Every entry in this file is a machine-learned estimate of what the listed functional would return, not a calculated or measured result. Some random noise has been added.

The binding energy (separated minus paired, all defects neutral) for the nearest-neighbour pair of a single Br atom replacing Te and Nb at a site normally held by Cd in CdTe (F-43m), according to ML-HSE06, is 0.3 eV.
Estimated segregation energy (energy change on moving the dopant from inside the semiconductor to its most stable interface site) for Nb at an interstitial site at the interface of Nb3Ge on SiGe(110) (remark: an idealized interface) (ML-r2SCAN): -2.19 eV.
Q: What is the ML-HSE06 pair binding energy (neutral charge states, negative if unbound) for an extra Pt atom between lattice sites with Mg occupying one Zn site as its nearest neighbour in wurtzite ZnO? A: 0.8 eV.
As for the nearest-neighbour configuration of the Ba_Si substitutional defect and Sr on the Ge sublattice in SiGe, ordered as zinc blende (the real alloy is random), the pair stabilization energy (energy saved by combining two neutral defects into a neutral complex) with ML-HSE06 comes out at 2.53 eV.
The predicted segregation energy (negative when the best interface site is more stable than a site inside the semiconductor) for an extra Cl atom between lattice sites where CaSi meets SiGe(001) (remark: an idealized interface), using ML-r2SCAN, is -4.02 eV.
System: a defect pair in WS2 (P63/mmc) with the Si_S substitutional defect next to one Li atom in an interstitial position; functional: ML-HSE06; neutral complex binding energy: about 1.0 eV.
